ML estimates for materials that may not exist.

* K3SbS3 [R3m, #160]: ML-r2SCAN+rVV10 shifted to the HSE06 gap refractive index at 589 nm (along c) 2.10